Estimates, from a fitted model

For each compound: ML-estimated Debye temperature Θ_D [K]; ML-estimated Young's modulus [GPa]; ML-estimated melting point [K]; ML-estimated volume per atom [Å³/atom]; ML-estimated thermal conductivity [W/(m K)]
Sn0.8Cu0.2O2 | 482 203 1628 11.48 10
As1.4Se0.5Y0.15Zr0.85 | 335 143 1709 20.1 3.8
PbSi2Yb (space group Fm-3m) | 226 88 1165 21.3 17
LuSi2Os3 | 323 263 2437 15.28 10
Mo-Re-Bi compound Mo4ReBi3 | 203 116 1440 20.2 8.0
CeVSb2.54As0.46 (space group Pbcm) | 227 94 1425 23.7 2.1
strontium palladium platinum germanide SrPd0.96Pt0.04Ge3 | 268 85 1191 20.5 24
CdSnSe2 | 190 46.9 1002 25.8 0.9
LaNi4Sn12 (space group Im-3) | 262 108 1083 21.8 17
cadmium copper phosphide Cd7Cu44P23 | 279 98 1109 14.28 15
B12Cr | 1210 496 2092 7.24 37
sodium cadmium arsenide Na4CdAs2 | 233 31.3 1023 27.7 1.6
La7In3 | 173 54 1323 33.1 3.3
barium copper arsenide Ba2Cu6As5 | 245 85 1222 19.06 17
Sr2CuTe0.46W0.54O6 | 391 150 1816 12.49 2.1
MnSSi | 430 130 1356 15.95 6.6